Neural-network predictions for real and hypothetical materials:

## Pd2Si on AlGaN2(000-1)
ML-r²SCAN with HSE06 band edges results
remark: this method failed a lab check
electron injection barrier: 2.76 eV

## TaIr$_3$–ZnTe(110) interface
ML-r²SCAN with HSE06 band edges results
remark: this method failed a lab check
electron injection barrier: 1.05 eV

## Nb$_3$Ir–ZnO(10$\bar{1}$0) interface
ML-r²SCAN with HSE06 band edges results
remark: this method failed a lab check
electron injection barrier: -0.13 eV

## Ni$_2$B–BP(110) interface
ML-r²SCAN with HSE06 band edges results
remark: this method failed a lab check
electron injection barrier: 1.30 eV

## RhPb–ZnO(10$\bar{1}$0) interface
ML-r²SCAN with HSE06 band edges results
remark: this method failed a lab check
electron injection barrier: 0.09 eV

## TaV2 on c-BN(001)
ML-r²SCAN with HSE06 band edges results
remark: this method failed a lab check
electron injection barrier: 3.17 eV

## HfGe–ZnSe(110) interface
ML-r²SCAN with HSE06 band edges results
remark: this method failed a lab check
electron injection barrier: 0.63 eV

## NiP–Ge(110) interface
ML-r²SCAN with HSE06 band edges results
remark: this method failed a lab check
electron injection barrier: 0.56 eV